Predictions of a model fitted to DFT for known or invented materials:

With ML-DFT-r2SCAN, we obtain for monoclinic Ta4Ti3AlCu2O19 (No. 5) a hole mass of 12 m_e.

With ML-r2SCAN with HSE06 band edges, we obtain for PdSi on β-Ga2O3(100) (remark: this method failed a lab check) an electron barrier of 0.4 eV.

Calculations on orthorhombic LaNd3Se4S2 (No. 18) with ML-r2SCANh (remark: 4f levels left out) yield an estimated band gap of 1.5 eV.

Calculations on orthorhombic Rb2SrCdPSb (No. 26) with ML-r2SCAN+rVV10 yield a hole mass of 0.6 m_e.

With ML-DFT-r2SCAN, we obtain for the InGaP2(001)–ReSi interface an interface energy of 1.4 J/m².

Calculations on monoclinic Rb3Yb(PO4)2 (No. 12) with ML-DFT-r2SCAN yield a formation energy of -2.7 eV per atom.

With ML-DFT-r2SCAN, we obtain for Ca5TeS4 (I4/mmm) an estimated band gap of 2.0 eV.

Calculations on a rhombohedral RbYS2(10-14)/cubic SrZrO3(110) heterostructure with ML-r2SCAN+rVV10 with HSE06 band edges yield a valence offset (film less substrate) of 1.7 eV.

Calculations on the (111) surface of Co3PtN (Pm-3m) with ML-DFT-PBEsol yield a surface energy of 2.2 J/m².

With an ML model of a learned potential, we obtain for amorphous Ge47Se53 a density of 4.6 g/cm³.

Calculations on the (001) surface plane of tetragonal ordered Hg0.5Zn0.5Te (No. 115) with an ML model of the study of adsorption in HSE06+D4 (starting from r2SCAN+rVV10's structures) yield an adsorption energy of H by HSE06+D4 of 1.4 eV.

With ML-r2SCAN+U, we obtain for hexagonal BiW2O6 (No. 194) an estimated band gap of 0.0 eV.

With ML-DFT-HSE06, we obtain for Pa on La's site in Sr2LaPaAs4 (P2/m) (remark: further charges may be stable) a transition level above valence band (+1/0) of 0.7 eV.

With ML-DFT-r2SCAN, we obtain for a single silicon impurity atom in tetragonal Sn (No. 141) a heat of solution from its element of 0.9 eV.

Calculations on cation-ordered rock-salt Li3NbO4(100) covered by cubic ScAs(100) with ML-r2SCAN+rVV10 with HSE06 band edges (remark: this method failed a lab check) yield an electron barrier of 1.3 eV.

Calculations on tetragonal Mn2Au(001) deposited on Pu2C3-type Y2C3(110) with ML-r2SCAN+rVV10 (remark: this method failed a lab check) yield a work of separation of 2.5 J/m².

With ML-r2SCAN+rVV10, we obtain for Pt(001) on N-ended Ta2N(11−21) (ε-Fe2N structure) (remark: this method failed a lab check) a work of separation of 3.5 J/m².

Calculations on the (111) surface of NiZn3 (I4/mmm) with ML-DFT-r2SCAN yield a surface energy of 1.4 J/m².

Calculations on tetragonal CaNb2O6(101) covered by cubic V3Sn(100) with ML-r2SCAN+rVV10 with HSE06 band edges (remark: this method failed a lab check) yield an electron barrier of 0.3 eV.

With ML-r2SCAN+rVV10, we obtain for amorphous silicon-carbon-hydrogen (23 at.% Si, 66 at.% C and 11 at.% H, mass density 2.901 g cm⁻³) (remark: a learned potential made the glass) a formation energy of 0.4 eV/atom.

With ML-r2SCAN+rVV10, we obtain for amorphous silicon zirconium oxynitride (Si0.93Zr0.07O1.556N0.296) (remark: a learned potential made the glass) a density of 2.6 g/cm³.

With ML-HSE06 + SOC, we obtain for the junction between In0.1875Al0.375Ga0.4375As and Al0.875Ga0.125As0.75Sb0.25, pseudomorphic on AlAs(001) (remark: this method failed a lab check) a hole barrier from the first layer into the second of -0.1 eV.

Calculations on the GaAs(110)–ZrPd3 interface with ML-DFT-r2SCAN yield an interface energy of 1.0 J/m².

With ML-DFT-r2SCAN, we obtain for the crystalline Ni3Al/amorphous SiO2 interface (remark: a learned potential made the glass; this method failed a lab check) an effective work function of 4.5 eV.